Surrogate-model predictions

formula & functional & remark & W_sep [J m⁻²] \\
\hline
Fd-3m ScNi2(110) on top of P4/mcc tantalum tetratelluride (100) & ML-estimated r²SCAN+rVV10 & - & 2.06 \\
R-3m NaInSe2(10-14) on top of Cmc2_1 Ag5SbS4(010) & ML-estimated r²SCAN+rVV10 & - & 0.49 \\
Fm-3m rubidium sulfide (110) on top of F-43m SiGe(110) & ML-estimated r²SCAN+rVV10 & - & 0.88 \\
ruthenium(0001)–beryllium aluminate (101) interface & ML-estimated r²SCAN+rVV10 & this method failed a lab check: a work of adhesion's change between two substrates & 1.48 \\
I4_1md niobium phosphide (103) on top of P6_3/mmc thallium(10-10) & ML-estimated r²SCAN+rVV10 & - & 1.17 \\
I-4 Ni3P(110) on Pm-3n Nb3Ge(111) & ML-estimated r²SCAN+rVV10 & - & 3.67 \\
P6_3/mmc neodymium(0001) on top of P3_121 gallium arsenate (0001) & ML-estimated r²SCAN+rVV10 & this method failed a lab check: work of separation & 3.41 \\
Pm-3m ZrRu(110) on top of Pnma strontium zirconate (001) & ML-estimated r²SCAN+rVV10 & this method failed a lab check: work of separation & 2.38 \\
I41md NbAs(101) on P63/mmc MoTe2(0001) & ML-estimated r²SCAN+rVV10 & this method failed a lab check: work of separation & 0.54 \\
strontium(001)–sodium tantalate (001) interface & ML-estimated r²SCAN+rVV10 & this method failed a lab check: a work of adhesion's change between two substrates & 1.12 \\
gold(001)–molybdenum mononitride (10−10) interface & ML-estimated r²SCAN+rVV10 & this method has passed no lab check, and failed one on pairs that react & 1.81 \\
P-6m2 NbN(10-10) on Pm-3m K3AuO(110) & ML-estimated r²SCAN+rVV10 & this method failed a lab check: work of separation & 0.67 \\
thallium(0001)–lead tungstate (101) interface & ML-estimated r²SCAN+rVV10 & this method failed a lab check: a work of adhesion's change between two substrates & 0.45 \\
Cmcm nickel monoboride (111) on top of P-3m1 Sm2O2Se(01-11) & ML-estimated r²SCAN+rVV10 & this method failed a lab check: work of separation & 1.35 \\
Pm-3m CoGa(110) on top of Pa-3 palladium diarsenide (111) & ML-estimated r²SCAN+rVV10 & - & 2.2 \\
P-6m2 MoP(10-10) on R-3m NaHF2(01-12) & ML-estimated r²SCAN+rVV10 & this method failed a lab check: work of separation & 0.19 \\
P-3m1 MgO2H2(0001) on top of P4_2/mnm zinc fluoride (101) & ML-estimated r²SCAN+rVV10 & - & 0.42 \\
P6_3/mmc lanthanum(0001) on top of Fm-3m rubidium bromide (110) & ML-estimated r²SCAN+rVV10 & this method failed a lab check: work of separation & 0.46 \\
P-3m1 magnesium iodide (0001) on top of R-3 antimony triiodide (0001) & ML-estimated r²SCAN+rVV10 & - & 0.2 \\
P6/mmm LaZn5(11-21) on R-3m KLaTe2(10-14) & ML-estimated r²SCAN+rVV10 & this method failed a lab check: work of separation & 1 \\
P6_3/mmc niobium gallium carbide (0001) on top of Pm-3m nickel monoaluminide (110) & ML-estimated r²SCAN+rVV10 & - & 4.33 \\
I4/mcm Ba3TiS5(001) on top of Fm-3m lanthanum phosphide (100) & ML-estimated r²SCAN+rVV10 & - & 0.61 \\
Fm-3m Ni(100) on Fm-3m Ac(111) & ML-estimated r²SCAN+rVV10 & - & 3.31 \\
Cc Ga2Se3(010) on R-3m RbNdO2(10-14) & ML-estimated r²SCAN+rVV10 & - & 0.82 \\
P6_3/mmc tantalum disulfide (0001) on top of P-3m1 BaMg2Sb2(10-11) & ML-estimated r²SCAN+rVV10 & this method failed a lab check: work of separation & 0.78 \\
Pm-3m ZrIr3(100) on Pnma PdGe(101) & ML-estimated r²SCAN+rVV10 & - & 3.99 \\
Fdd2 TiP2S6(110) on top of I4_1/a hafnium germanate (001) & ML-estimated r²SCAN+rVV10 & - & 0.3 \\
P-62m palladium silicide (10-10) on top of Fm-3m calcium oxide (100) & ML-estimated r²SCAN+rVV10 & this method failed a lab check: work of separation & 1.23 \\
P2_13 PdGa(111) on top of Cccm SrGa2Te4(010) & ML-estimated r²SCAN+rVV10 & this method failed a lab check: work of separation & 1.11 \\
R-3m KNdS2(0001) on F-43m ZnSe(110) & ML-estimated r²SCAN+rVV10 & - & 0.23 \\
Ti(0001) on ZrSi(210) (FeB structure) & ML-estimated r²SCAN+rVV10 & this method has passed no lab check, and failed one on pairs that react & 3.78 \\
Pm-3m VIr3(100) on top of Pnma germanium selenide (001) & ML-estimated r²SCAN+rVV10 & this method failed a lab check: work of separation & 3.01 \\